Properties predicted by machine learning

crystal  symmetry  functional  formation enthalpy [eV/atom]
Ru4TlSb9Sr3  Ima2  ML-r2SCAN  -0.49
Sn2Sc2MgSe  Pmmn  ML-r2SCAN+rVV10  -0.91